Neural-network predictions for real and hypothetical materials (not first-principles results)

Compound; Symmetry; Case; Functional; Remark; Result
Ge₄₅Te₃₇Sb₁₈ glass; -; -; ML-r2SCAN; a learned potential made the glass; εs 35
K5CuCo3Si3O12; Pc; (032) surface; an ML model of the study of adsorption in HSE06 (starting from r²SCAN's structures); -; ΔE_ads(H₂O) at the HSE06 level -0.9 eV
cubic Sn; Fd3̄m; dilute solid solution of silver; ML-r2SCAN; -; solution energy referenced to the solute's elemental chemical potential 0.9 eV
tetragonal Hf-V-Ni compound Hf₂V₅Ni₃; P4/mmm; -; ML-r2SCAN; without LO-TO splitting; highest phonon wavenumber at q = 0 (without LO–TO splitting) 315 1/cm
amorphous Zr66Ta34 oxide; -; -; ML-r²SCAN with HSE06's shift; "a learned potential made the glass; this method failed a lab check"; estimated optical band gap Eg from the Tauc plot 4.8 eV
amorphous Ta62Bi24W8Al6 oxide; -; -; ML-r²SCAN+rVV10; a learned potential made the glass; Young's modulus 72 GPa
RhGe/InAlAs₂ (110) contact; -; -; ML-r²SCAN with HSE06 band edges; this method failed a lab check; n-type barrier height 0.6 eV
MgFe2F12; P-1; -; ML-HSE06; -; optical dielectric constant 2.6